Properties predicted by machine learning for possibly hypothetical materials (not first-principles results)

Cu3Ag2Sn3Pd9S20 in No. 35 / ML-HSE06 / estimated electronic band gap: 0.00 eV
Tl5(AsO4)F2 in No. 38 / ML-HSE06 / estimated electronic band gap: 2.91 eV
Ge14H14Mn2N2O16P2 in No. 2 / ML-HSE06 / estimated electronic band gap: 3.26 eV
Ca3B4S2N6 in No. 4 / ML-HSE06 / estimated electronic band gap: 2.89 eV
Na5Mo6W4Cl30O10 in Amm2 / ML-HSE06 / estimated electronic band gap: 0.74 eV
TlSc5S8 in No. 12 / ML-HSE06 / estimated electronic band gap: 2.47 eV
RbLi4NbO5 in No. 2 / ML-HSE06 / estimated electronic band gap: 5.69 eV
Ag3Ga(SO4)3 in R-3 / ML-HSE06 / estimated electronic band gap: 4.33 eV
ordered Na3Sr2.5Ca2.5Ag3O8 in No. 15 / ML-HSE06 / estimated electronic band gap: 3.22 eV
Li2FeV(Nb2O7)2 in No. 1 / ML-HSE06 / estimated electronic band gap: 2.36 eV
CuCoAsO4 in No. 1 / ML-HSE06 / estimated electronic band gap: 2.56 eV
BaCu3Ga in No. 74 / ML-HSE06 / estimated electronic band gap: 0.00 eV